Estimates, from a fitted model

For each compound: ML-estimated thermal conductivity [W/(m K)]; ML-estimated point of fusion [kelvin]; ML-estimated volume per atom [Å³/atom]; ML-estimated enthalpy of formation [eV/atom]
Ca0.1CoMn0.9P: 4.51 1511 12.05 -0.63
Al3Fe5O12: 9.2 1832 10.02 -2.35
Mg3SnO (space group Pm-3m, cubic): 2.89 1543 16.79 -1.28
Ba0.58Sr0.42MoO4: 2.95 1700 15.61 -2.67
Li10Se3O14: 2.73 1126 10.29 -1.83
Cr0.06FeNi1.94S4 (space group Fd-3m, cubic): 4.37 1180 15.49 -0.52
In5AgO8: 6.6 1822 13.26 -1.70
Sm4In5S13: 1.16 1415 22.2 -1.47
titanium orthosilicate: 6.1 1677 10.76 -3.20
Cu3NbS3.5Se0.5: 2.84 1382 20.4 -0.70
HgSe2: 0.96 787 25.3 -0.15
K3TaSe4: 0.90 1064 32.7 -1.27
CdCo2Ag2HgS6: 0.65 1063 20.2 -0.38
BSn5Zr: 20.8 1115 21.6 -0.30
chalcopyrite magnesium germanium phosphide: 21.3 1321 21.9 -0.41
RbBa2I5: 0.60 892 44.1 -2.00